β-Ga<sub>2</sub>O<sub>3</sub>(100) with a dicobalt silicide overlayer | ML-r²SCAN with HSE06 band edges (remark: this method failed a lab check) | p-type barrier height 3.92 eV
InGaAs<sub>2</sub>(001) with a RhSb overlayer | ML-r²SCAN with HSE06 band edges (remark: this method failed a lab check) | p-type barrier height 0.45 eV
InGaAs<sub>2</sub>(110) with a ZrNi<sub>2</sub>Ga overlayer | ML-r²SCAN with HSE06 band edges (remark: this method failed a lab check) | p-type barrier height 0.70 eV
Hf2Ga3 on Ge(111) | ML-r²SCAN with HSE06 band edges (remark: this method failed a lab check) | p-type barrier height 0.13 eV